Estimates, from a fitted model

# ML-estimated band gap E_g [eV]; ML-estimated average atomic volume [Å³]; ML-estimated enthalpy of formation [eV atom⁻¹]; ML-estimated hardness [GPa]; ML-estimated incompressibility [GPa]
Cu2ZnSm0.2Si0.8S4 (I-4, No. 82) | 2.83, 18.56, -0.80, 4.2, 90
HgGeBi2Sb3O | 0.30, 27.1, -0.26, 1.7, 43.0
TlSb2Se4Br | 1.30, 28.7, -0.33, 0.65, 23.4
Na0.2Cs3.8HgSe4HO0.5 | 1.72, 34.4, -0.97, 0.8, 15.5
Sr3Si0.8Ge0.2O | 0.79, 25.8, -1.50, 3.9, 53
Li2Gd2Sb2Se9 | 1.10, 24.7, -1.09, 1.6, 41.7
SrPt(SeO3)2 | 2.66, 15.83, -1.46, 3.2, 46.2
Cs3Ta9(TeO8)4 | 3.73, 15.44, -2.52, 6.0, 88
CeZn3As3 | 0.33, 21.5, -0.66, 3.8, 67
MgCdSiS4 | 3.59, 21.9, -1.08, 2.8, 49.8
CsZn2B2.4Tl0.6O7 | 3.29, 14.01, -2.18, 4.9, 56
Sr2Si2PS8 (P4bm, No. 100) | 3.80, 23.4, -1.31, 2.6, 39.2
BiI0.22Br0.78 | 0.23, 35.1, -0.46, 0.59, 20.1
Sc1.88Al0.12O3 | 6.21, 11.84, -3.91, 12, 187
Cd4Mo2Cl3 | 1.35, 22.0, -0.54, 1.6, 52
KSnSbSe3 | 1.53, 31.1, -0.63, 0.9, 18.9